Machine-learning estimates, not calculations

Compound  Symmetry  System  Theory  Remark  Result
monoclinic HfO2  -  complex of Te substituting for O and a Co interstitial  estimated HSE06  -  fixed-charge binding energy (q = +5) -0.58 eV
GaP  F-43m  Hf hopping via vacancies, zinc-blende, on Ga's site, paired with a vacancy of Ga, charge -2  surrogate r2SCAN  -  migration energy 2.21 eV
3C-SiC  -  one K atom in an interstitial position next to the Cl-on-C substitution  ML-HSE06  -  binding energy (positive if they attract) (Cl_C(+1) + K_i(+1) → Cl_C–K_i(+2)) -0.04 eV
TiC  -  Br(Ti) diffusing via V(Ti), rock-salt  ML-r2SCAN  -  long-range migration barrier 4.96 eV
hexagonal La2O3  P-3m1  Hf substituting for La and B occupying one La site on neighbouring sites  estimated HSE06  shallow levels aren't counted  +2/+1 level relative to the VBM 0.64 eV
wurtzite ZnO  P63mc  Mo_Zn-Li_i pair  ML-HSE06  shallow levels aren't counted  ε(+2/+1) referenced to the valence band edge 2.19 eV
CuAu-I ordered InGaAs2  P-4m2  sodium replacing a gallium atom next to zinc substituting for gallium, an ordered alloy  surrogate HSE06  shallow levels aren't counted  -1/-2 transition level relative to the CBM (downward) 0.27 eV
diamond cubic Si  Fd-3m  Mn interstitial directly beside Se substituting for Si  ML-predicted HSE06  -  binding energy (positive if they attract) (between neutral defects) 1.05 eV
tetragonal SrTiO3  -  Ca-on-Ti substitution directly beside the V_Ti defect  ML-estimated HSE06  -  binding energy for all-neutral constituents 0.97 eV
GaN  -  Na_Ga bound to a nearest-neighbour Ga vacancy, q = -5, wurtzite  ML-predicted r2SCAN  -  activation energy for migration 2.24 eV
corundum (Al2O3)  -  Al monovacancy immediately neighbouring the Sn_Al substitutional defect  ML-HSE06  shallow levels aren't counted  ε(+2/+1) above the valence band maximum 0.56 eV
wurtzite AlN  -  Mn atom occupying an Al site paired with Zr at an Al site  ML-predicted HSE06  -  charge-conserving binding energy for Mn_Al(0) + Zr_Al(+1) → Mn_Al–Zr_Al(+1) 0.22 eV
Hf0.5Zr0.5O2 in hafnia's polar orthorhombic form, with Hf and Zr in alternate (001) planes  -  substitutional Ga on the Zr sublattice paired with a Ti_Hf substitution  estimated HSE06  shallow levels aren't counted  E_C − ε(+1/0) 4.92 eV
ZnTe  F-43m  migration of interstitial Br, zinc-blende, charge +1  ML-predicted r2SCAN  -  hopping barrier for long-range diffusion 0.59 eV
rutile TiO2  P42/mnm  Zn_Ti substitutional defect and an empty Ti lattice site on neighbouring sites  ML-estimated HSE06  -  binding energy (attraction positive) for Zn_Ti(-2) + v_Ti(-4) → Zn_Ti–v_Ti(-6) -0.42 eV
Y3Al5O12  -  Ru(i)^+1, garnet  ML-estimated HSE06  -  diffusion barrier 1.01 eV
rutile GeO2  P42/mnm  Al_Ge-Na_i complex  estimated HSE06  -  binding energy (Fermi level at the conduction band's bottom) 0.53 eV
SiGe, ordered as zinc blende (the real alloy is random)  -  P-on-Ge substitution as a nearest neighbour of an interstitial Ge atom  ML-estimated HSE06  -  stabilization energy of the pair in P_Ge(+1) + Ge_i(0) → P_Ge–Ge_i(+1) 0.54 eV
α-quartz SiO2  -  magnesium on the silicon site beside iron substituting for silicon  ML-HSE06  shallow levels aren't counted  E(-1/-2) − E_VBM 3.51 eV
C  -  Ag_int in the +1 charge state, diamond-cubic  estimated r2SCAN  -  migration barrier 2.48 eV
bixbyite In2O3  Ia-3  In on O's site next to W on In's site  ML-HSE06  -  binding energy with pair and constituents neutral 3.16 eV
rock-salt MgO  -  Fe on Mg's site next to Li on Mg's site  ML-predicted HSE06  -  binding energy with pair and constituents neutral 3.61 eV
WSe2  -  +2 state of interstitial Fe atoms, bulk 2H  surrogate r2SCAN  -  diffusion barrier 0.95 eV
bixbyite Y2O3  -  Nb on Y's site next to Si on Y's site  estimated HSE06  -  complex binding energy for total charge +1 0.54 eV